Surrogate-model predictions

Crystal & Symmetry & System & Theory & Remark & Result \\
\hline
2H-WSe2 & P63/mmc & K on W's site next to Si on W's site & estimated HSE06 hybrid DFT & - & binding energy of the complex for K_{W}[-] + Si_{W}[0] -> (K_{W}-Si_{W})[-] (energy cost of separating the pair) 1.46 eV \\
GaAs & - & complex of a chlorine-for-arsenic substitution and a lithium interstitial & ML-estimated HSE06 hybrid DFT & shallow levels aren't counted & (3+/+) CTL above the VBM 0.56 eV \\
GaN & - & complex of a lutetium-for-gallium substitution and a manganese-for-gallium substitution & surrogate HSE06 hybrid DFT & - & binding energy of the complex for Fermi level at the valence band maximum (energy cost of separating the pair) 0.18 eV \\
Si & - & complex of a substitutional arsenic impurity and an iron interstitial & estimated HSE06 hybrid DFT & - & binding energy of the complex for As_{Si}[+] + Feᵢ[0] + e⁻ -> (As_{Si}-Feᵢ)[0] (energy cost of separating the pair) 0.09 eV \\
cubic BAs & F-43m & complex of a calcium-for-boron substitution and a missing arsenic atom & surrogate HSE06 hybrid DFT & - & binding energy of the complex for Ca_{B}[-] + V_{As}[+] -> (Ca_{B}-V_{As})[0] (energy cost of separating the pair) 2.8 eV \\
AlAs & - & complex of a scandium-for-aluminum substitution and a missing aluminum atom & ML-estimated HSE06 hybrid DFT & shallow levels aren't counted & (2-/3-) CTL above the VBM 1.4 eV \\
MgO & - & migration of the Cl_{O}–V_{O} pair, charge state +1 & ML-r2SCAN meta-GGA & - & migration barrier 4.78 eV \\
orthorhombic HfO₂ & Pca2₁ & complex of a barium-for-hafnium substitution and a carbon-for-oxygen substitution & estimated HSE06 hybrid DFT & - & binding energy of the complex for Ba_{Hf}[2-] + C_{O}[0] -> (Ba_{Hf}-C_{O})[2-] (energy cost of separating the pair) 1.01 eV \\
4H-SiC & P63mc & Al on Si's site next to interstitial N & ML-predicted HSE06 hybrid DFT & shallow levels aren't counted & (0/-) CTL above the VBM 1.71 eV \\
Ge & - & complex of a substitutional tellurium impurity and a copper interstitial & surrogate HSE06 hybrid DFT & - & binding energy of the complex for Fermi level at the conduction band minimum (energy cost of separating the pair) 0.01 eV \\
monoclinic InGaZnO₄ & P2/m & complex of a sodium-for-zinc substitution and the oxygen self-interstitial, alloy in an ordered configuration & ML-HSE06 hybrid DFT & shallow levels aren't counted & (+/0) CTL above the VBM 0.41 eV \\
bixbyite In₂O₃ & - & complex of a silver-for-indium substitution and a tin-for-indium substitution & estimated HSE06 hybrid DFT & shallow levels aren't counted & (+/0) CTL above the VBM 0.83 eV \\
SnO2 & P42/mnm & Nb migration by the interstitial mechanism, rutile, charge +5 & estimated HSE06 hybrid DFT & - & migration barrier 1.13 eV \\
α-quartz SiO₂ & - & complex of an arsenic-for-silicon substitution and a lithium interstitial & surrogate HSE06 hybrid DFT & shallow levels aren't counted & (+/0) CTL above the VBM 2.85 eV \\
β-Si3N4 & P63/m & Sr on Si's site next to interstitial Fe & ML-HSE06 hybrid DFT & - & binding energy of the complex for Sr_{Si}[+] + Feᵢ[+] -> (Sr_{Si}-Feᵢ)[2+] (energy cost of separating the pair) 1.88 eV \\
CaF2 & Fm-3m & Mo on Ca's site next to Ti on Ca's site & estimated HSE06 hybrid DFT & - & binding energy of the complex for Mo_{Ca}[2+] + Ti_{Ca}[2+] -> (Mo_{Ca}-Ti_{Ca})[4+] (energy cost of separating the pair) -1.14 eV \\